Crystal & Space group & Case & Theory & Remark & Result \\
\hline
RhPS & P213 & Rh vacancy & ML-HSE06 hybrid DFT & further charges may be stable & transition level above valence band (+1/0) 0.6 eV \\
orthorhombic Hf$_2$Ni$_2$Ga$_3$ & Cmcm & (001) face & an ML model of the study of adsorption in HSE06 (starting from r²SCAN+rVV10's structures) & - & adsorption energy of O by HSE06 -1.9 eV \\